Properties predicted by machine learning for materials that may not exist (not first-principles results):

ML-r²SCAN+rVV10 with HSE06 band edges run on tetragonal AgMg₂ScSe₄ (#121), Sm substituting for Mg, under the most favorable growth conditions for the defect (remark: further charges may be stable) finished: defect formation energy at mid-gap = 1.43 eV
ML-r²SCAN with HSE06 band edges run on Al17O21N3 (P1, no. 1), K(i), in the growth that favours it most (remark: further charges may be stable) finished: defect formation energy at mid-gap = 7.46 eV
ML-r²SCAN+rVV10 with HSE06 band edges run on AlCdSbTe (R3m, no. 160), N(Te), in the growth that favours it most (remark: further charges may be stable) finished: defect formation energy at mid-gap = 3.20 eV
an ML model of the study of a defect (r²SCAN, against HSE06's band edges) run on CdMgGe2P4 (I-4, no. 82), Mn(Ge) (remark: further charges may be stable) finished: defect formation energy for a midgap Fermi level, minimized over the allowed atomic chemical potentials = 1.28 eV